Machine-learning estimates, not calculations

Q: What does ML-HSE06 hybrid DFT give for substitutional Li on the Si site next to substitutional P on the C site (Li_{Si}–P_{C}) in 4H-carborundum?
A: The association energy (Li_{Si}′′′ + P_{C}^{•} → (Li_{Si}-P_{C})′′, positive = bound) is 1.96 eV.

Task: estimate the ML-estimated HSE06 hybrid DFT result for substitutional C on the O site next to an interstitial Ni atom (C_{O}–Ni_{i}) in tetragonal germanium(IV) oxide.
Answer: association energy (Fermi level at the valence band maximum, positive = bound) -3.11 eV

Task: estimate the surrogate HSE06 hybrid DFT result for substitutional Re on the Hf site next to an O vacancy defect (Re_{Hf}–v_{O}) in monoclinic hafnium(IV) oxide (space group P21/c).
Answer: association energy (Re_{Hf}′′ + v_{O}′ → (Re_{Hf}-v_{O})′′′, positive = bound) 1.67 eV

Task: estimate the surrogate HSE06 hybrid DFT result for substitutional Y on the Hf site next to an O self-interstitial (Y_{Hf}–O_{i}) in HfZrO4 (hafnium zirconate) (space group Pc) (an ordered alloy).
Answer: association energy (Y_{Hf}^{×} + O_{i}^{••} → (Y_{Hf}-O_{i})^{••}, positive = bound) 0.67 eV